Estimated by a model fitted to DFT

* gallium nitride, fluorine in an interstitial position neighboring yttrium incorporated on the gallium sublattice (F_i–Y_Ga): ML-estimated DFT-HSE06 complex binding energy (Y_Ga (q = 0) + F_i (q = +1) ⇌ (Y_Ga–F_i) (q = +1), > 0 is attractive) 0.55 eV